Provenance: each value below was estimated by a machine-learned model emulating the named method, and none was calculated or measured. Some random noise has been added.

With the ML-HSE06 functional, the pair binding energy for neutral pair from neutral constituents (positive if bound) for a S-for-O substitution complexed with a C interstitial defect in monoclinic hafnia (P21/c) works out to -0.2 eV.
For iron at an interstitial site next to a native oxygen interstitial (Fe_i–O_i) in cubic Y2O3, the pair binding energy (positive means attraction) for neutral defects at the ML-HSE06 level of theory is 4.4 eV.
The binding energy (positive if bound) for neutral defects obtained with ML-HSE06 for a carbon substitutional on oxygen complexed with interstitial nitrogen in o-HfO₂ (Pca2₁) is 5.11 eV.
For the binding energy (positive if they attract) (between neutral defects) for the Nb_i–Ba_La center in hexagonal lanthanum oxide (#164), the ML-HSE06 value is about 4.1 eV.
Estimated binding energy (positive if they attract) (between neutral defects) for the lithium interstitial neighboring a hafnium-for-tin substitution (Li_i–Hf_Sn) in α-tin monoxide (P4/nmm, #129) (ML-HSE06): about 0.4 eV.
The E_bind for neutral pair from neutral constituents (positive = bound) obtained with ML-HSE06 for a defect pair of a Li interstitial and a Cr interstitial in ceria (CeO2) (Fm-3m) is 0.8 eV.
According to ML-HSE06, the binding energy (positive if they attract) (between neutral defects) for a vacancy–Ru defect pair (Va<sub>Si</sub>–Ru<sub>Zr</sub>) in zircon-type ZrSiO<sub>4</sub> equals 3.1 eV.
Based on ML-HSE06, the E$_b$ for neutral defects (positive means attraction) for the Bi-P pair ($\mathrm{Bi_{W}}$–$\mathrm{P_{S}}$) in tungstenite (WS$_2$) (P6$_3$/mmc) is estimated at 0.3 eV.
The ML-HSE06 functional places the E_bind (neutral pair from neutral constituents, energy released on pairing) for the complex formed by C at the Te position and S at the Te position (C_{Te}–S_{Te}) in zinc-blende CdTe at about -0.3 eV.
In the ML-HSE06 description of Se_C–Mn_i in diamond (C), the E_bind for neutral defects (positive if bound) is about 1.2 eV.
If ML-HSE06 is used for a defect pair of a Sb-on-Te substitution and a Ti interstitial defect in zincblende ZnTe, the resulting pairing energy (energy cost of separating the pair) for neutral pair from neutral constituents is 2.5 eV.
The ML-HSE06 functional places the binding energy of the complex for neutral pair from neutral constituents (isolated defects minus complex) for a pair made of a Sr atom occupying a La lattice site and a Sb atom occupying an O lattice site (Sr(La)–Sb(O)) in rhombohedral LaAlO₃ (R3̄c) at about 0.93 eV.
The ML-HSE06 data give the binding energy (positive if they attract) (between neutral defects) for the Ta_i-Ba_In complex in zinc-blende InP as 1.9 eV.
The entry for substitutional platinum on the germanium site next to the oxygen vacancy in α-quartz GeO₂ (P3₁21) records the ML-HSE06 binding energy (neutral defects, isolated defects minus complex) as 3.49 eV.
In the ML-HSE06 description of Bi on P's site next to interstitial Ta in zinc-blende InP (F-43m), the binding energy (positive if they attract) (between neutral defects) is 0.14 eV.
We consider a N vacancy complexed with Sb on the N site in hexagonal boron nitride, for which the ML-HSE06 binding energy (positive if they attract) (between neutral defects) is about 2.1 eV.
The value we adopt for the ML-HSE06 binding energy E$_{b}$ (positive means attraction) for neutral defects of the Mn–Na complex ($\mathrm{Mn_{i}}$–$\mathrm{Na_{i}}$) in α-SnO (P4/nmm) is -0.45 eV.
